crystal  space group  method  E_form [eV per atom]
Li4AuAsS2  P2/m  ML-r2SCAN+rVV10  -1.00